Surrogate-model predictions

cubic NiMnSb(100) on layered antiperovskite Na$_4$OI$_2$(001) by ML-predicted r2SCAN+rVV10 (remark: this method failed a lab check: work of separation) => work of separation 0.55 J/m²
P21/m Ir4Si5(001) on R-3m PtCoO2(01-12) by ML-predicted r2SCAN+rVV10 => work of separation 2.99 J/m²